Estimated by a model fitted to DFT

formula & symmetry & case & theory & remark & result \\
\hline
4H-SiC & P63mc & Ga on C's site next to Ti on Si's site & surrogate DFT-HSE06 & - & binding energy (positive if they attract) (Ga_C(+1) + Ti_Si(0) → Ga_C–Ti_Si(+1)) 0.74 eV \\
theta-Al$_2$O$_3$ & C2/m & Cl–I complex (ClO–IO) & ML-DFT-HSE06 & - & binding energy (positive if they attract) (Cl_O(+1) + I_O(+2) → Cl_O–I_O(+3)) -0.38 eV \\
ferroelectric orthorhombic HfO$_2$ & - & B–vacancy complex (BHf–VO) & ML-estimated DFT-HSE06 & shallow levels aren't counted & transition level above valence band (-3/-4) 5.66 eV \\
Cu & - & Ba–vacancy pair moving on the Cu sublattice & estimated DFT-r2SCAN & - & migration barrier 1.27 eV \\
bixbyite In$_2$O$_3$ & - & Al–Br complex (AlIn–BrO) & surrogate DFT-HSE06 & shallow levels aren't counted & transition level above valence band (+4/+3) 0.04 eV \\
Si & - & Hf–N complex (HfSi–NSi) & ML-DFT-HSE06 & - & binding energy (positive if they attract) (between neutral defects) 1.17 eV \\
GaP & - & Hf–Re complex (HfGa–ReGa) & ML-DFT-HSE06 & shallow levels aren't counted & transition level above valence band (+3/+2) 0.05 eV \\
beta-Ga$_2$O$_3$ & - & Mo–Sn complex (MoGa–SnGa) & ML-DFT-HSE06 & - & binding energy (positive if they attract) (Mo_Ga(+2) + Sn_Ga(+1) → Mo_Ga–Sn_Ga(+3)) -0.72 eV \\
BN & F-43m & Sn on B's site next to interstitial Cl & ML-predicted DFT-HSE06 & shallow levels aren't counted & transition level above valence band (+2/+1) 2.61 eV \\
zinc-blende SiGe & F-43m & Se on Si's site next to Sn on Si's site, an ordered alloy & ML-DFT-HSE06 & shallow levels aren't counted & transition level above valence band (+1/0) 0.72 eV \\
zinc-blende BAs & - & Zr–Na complex (Zr$_\text{B}$–Na$_\text{i}$) & ML-predicted DFT-HSE06 & shallow levels aren't counted & transition level above valence band (+2/0) 1.63 eV \\
rhombohedral YOF & - & N$_\text{i}$ migration, charge state +3 & ML-predicted DFT-r2SCAN & - & migration barrier 1.21 eV \\
sinoite (Si$_2$N$_2$O) & - & Cl–Fe complex (Cl$_\text{O}$–Fe$_\text{i}$) & surrogate DFT-HSE06 & - & binding energy (positive if they attract) (Cl_O(+1) + Fe_i(+1) → Cl_O–Fe_i(+2)) -0.92 eV \\
hexagonal La$_2$O$_3$ & P$\bar{3}$m1 & Zr–Co complex (Zr$_\text{La}$–Co$_\text{i}$) & surrogate DFT-HSE06 & - & binding energy (positive if they attract) (Zr_La(+1) + Co_i(+2) → Zr_La–Co_i(+3)) 0.19 eV \\
GaAs & - & Be–Cr complex (Be$_\text{i}$–Cr$_\text{i}$) & surrogate DFT-HSE06 & - & binding energy (positive if they attract) (Be_i(+2) + Cr_i(0) → Be_i–Cr_i(+2)) 0.57 eV \\
GaN & - & Hf–Ti complex (HfGa–TiGa) & ML-estimated DFT-HSE06 & - & binding energy (positive if they attract) (Hf_Ga(+1) + Ti_Ga(0) → Hf_Ga–Ti_Ga(+1)) 0.18 eV \\
monoclinic ZrO$_2$ & P2$_1$/c & Cl–Ga complex (ClO–GaO) & surrogate DFT-HSE06 & shallow levels aren't counted & transition level above valence band (+6/+4) 2.02 eV \\
HfSiO$_4$ & I4$_1$/amd & Cl–Mg complex (ClO–MgSi) & ML-DFT-HSE06 & - & binding energy (positive if they attract) (Cl_O(+1) + Mg_Si(+2) → Cl_O–Mg_Si(+3)) 1.47 eV \\
ZnO & - & P–Te complex (PO–TeO) & ML-predicted DFT-HSE06 & shallow levels aren't counted & transition level above valence band (+2/+1) 0.63 eV \\
wurtzite AlN & P63mc & vacancy of N next to a vacancy of N & ML-predicted DFT-HSE06 & - & binding energy (positive if they attract) (v_N(+2) + v_N(+2) → v_N–v_N(+4)) -1.09 eV \\
Ge & - & Pd–Te complex (PdGe–TeGe) & ML-predicted DFT-HSE06 & - & binding energy (positive if they attract) (Fermi level at mid-gap) 1.21 eV \\
α-quartz SiO$_2$ & P3$_2$21 & Ca–Nb complex (CaSi–NbSi) & surrogate DFT-HSE06 & - & binding energy (positive if they attract) (Ca_Si(-2) + Nb_Si(0) → Ca_Si–Nb_Si(-2)) 0.42 eV \\
HfZrO$_4$ & Pc & Ta–N complex (Ta$_\text{Hf}$–N$_\text{i}$), alloy in an ordered configuration & surrogate DFT-HSE06 & shallow levels aren't counted & transition level above valence band (+3/+2) 1.74 eV \\
zircon (ZrSiO$_4$) & - & Al–Li complex (Al$_\text{Si}$–Li$_\text{i}$) & estimated DFT-HSE06 & shallow levels aren't counted & transition level below conduction band (0/-2) 0.26 eV \\